## KAgSnTe2 [P4/nmm]
ML-r2SCAN+rVV10 results
predicted band gap: 0.4 eV